Properties predicted by machine learning for real and hypothetical materials (not calculations)

| Crystal | Method | Remark | Estimated Tauc gap [eV] |
|---|---|---|---|
| amorphous Te8Se92 | ML-r2SCAN with HSE06's shift | a learned potential made the glass; this method failed a lab check | 1.3 |
| amorphous Ag79Al21 oxide | ML-r2SCAN with HSE06's shift | a learned potential made the glass; this method failed a lab check | 2.2 |
| non-crystalline Sr0.75Zr0.25O1.25 | ML-r2SCAN with HSE06's shift | a learned potential made the glass; this method failed a lab check | 4.5 |
| non-crystalline ZrHfSrOxNy (Zr:Hf:Sr = 51:33:16, O:N = 60:40) | ML-r2SCAN with HSE06's shift | a learned potential made the glass; this method failed a lab check | 3.3 |
| non-crystalline AlSrSiOxNy (Al:Sr:Si = 59:29:12, O:N = 55:45) | ML-r2SCAN with HSE06's shift | a learned potential made the glass; this method failed a lab check | 4.0 |
| amorphous W40Ti38Bi22 oxide | ML-r2SCAN with HSE06's shift | a learned potential made the glass; this method failed a lab check | 3.9 |
| non-crystalline silicon calcium boron oxide (Ca/(Si+Ca+B) = 0.17, B/(Si+Ca+B) = 0.1) | ML-r2SCAN with HSE06's shift | a learned potential made the glass; this method failed a lab check | 7.0 |
| amorphous Ge65Sb4Te31 | ML-r2SCAN with HSE06's shift | a learned potential made the glass; this method failed a lab check | 0.3 |
| amorphous Hf48Nb28In24 oxide | ML-r2SCAN with HSE06's shift | a learned potential made the glass; this method failed a lab check | 4.3 |
| amorphous Al28Ge27B27Si18 oxide | ML-r2SCAN with HSE06's shift | a learned potential made the glass; this method failed a lab check | 5.4 |
| non-crystalline Si0.36Ti0.3Ca0.2Al0.14O1.73 | ML-r2SCAN with HSE06's shift | a learned potential made the glass; this method failed a lab check | 4.6 |
| non-crystalline Zr0.77Si0.12Ba0.11O1.89 | ML-r2SCAN with HSE06's shift | a learned potential made the glass; this method failed a lab check | 5.3 |
| non-crystalline Al0.41La0.33Si0.26O1.63 | ML-r2SCAN with HSE06's shift | a learned potential made the glass; this method failed a lab check | 6.3 |
| non-crystalline Ag0.29As0.33Se0.38 | ML-r2SCAN with HSE06's shift | a learned potential made the glass; this method failed a lab check | 0.7 |
| amorphous Al83Pb17 oxide | ML-r2SCAN with HSE06's shift | a learned potential made the glass; this method failed a lab check | 4.2 |
| non-crystalline P0.71Zr0.19Si0.1O2.355 | ML-r2SCAN with HSE06's shift | a learned potential made the glass; this method failed a lab check | 6.0 |
| non-crystalline HfBOxNy (Hf:B = 65:35, O:N = 66:34) | ML-r2SCAN with HSE06's shift | a learned potential made the glass; this method failed a lab check | 3.9 |
| non-crystalline La0.91Al0.09O1.5 | ML-r2SCAN with HSE06's shift | a learned potential made the glass; this method failed a lab check | 5.0 |
| non-crystalline HfSiMgOxNy (Hf:Si:Mg = 62:24:14, O:N = 50:50) | ML-r2SCAN with HSE06's shift | a learned potential made the glass; this method failed a lab check | 3.6 |
| non-crystalline TeAlOxNy (Te:Al = 79:21, O:N = 30:70) | ML-r2SCAN with HSE06's shift | a learned potential made the glass; this method failed a lab check | 2.3 |
| non-crystalline Sn0.19Ge0.54Si0.12Te0.15 | ML-r2SCAN with HSE06's shift | a learned potential made the glass; this method failed a lab check | 0.3 |
| amorphous Sb49In46Se5 | ML-r2SCAN with HSE06's shift | a learned potential made the glass; this method failed a lab check | 0.3 |
| non-crystalline Hf0.65Mg0.35O1.65 | ML-r2SCAN with HSE06's shift | a learned potential made the glass; this method failed a lab check | 5.6 |
| amorphous Si93In7 oxynitride with 5% N | ML-r2SCAN with HSE06's shift | a learned potential made the glass; this method failed a lab check | 5.5 |
| non-crystalline Sn0.93Si0.07O2 | ML-r2SCAN with HSE06's shift | a learned potential made the glass; this method failed a lab check | 2.3 |
| non-crystalline Hf0.51In0.44Nb0.05O1.805 | ML-r2SCAN with HSE06's shift | a learned potential made the glass; this method failed a lab check | 3.9 |
| non-crystalline YMgTiOxNy (Y:Mg:Ti = 38:32:30, O:N = 87:13) | ML-r2SCAN with HSE06's shift | a learned potential made the glass; this method failed a lab check | 3.9 |
| non-crystalline Al0.74Zr0.22Ta0.04O1.65 | ML-r2SCAN with HSE06's shift | a learned potential made the glass; this method failed a lab check | 5.4 |
| non-crystalline Nb0.67La0.21Pb0.12O2.11 | ML-r2SCAN with HSE06's shift | a learned potential made the glass; this method failed a lab check | 4.1 |
| non-crystalline SiYOxNy (Si:Y = 61:39, O:N = 80:20) | ML-r2SCAN with HSE06's shift | a learned potential made the glass; this method failed a lab check | 5.1 |
| non-crystalline Ge0.11As0.16Sb0.18S0.55 | ML-r2SCAN with HSE06's shift | a learned potential made the glass; this method failed a lab check | 1.8 |
| non-crystalline W0.43Pb0.33La0.24O1.98 | ML-r2SCAN with HSE06's shift | a learned potential made the glass; this method failed a lab check | 3.9 |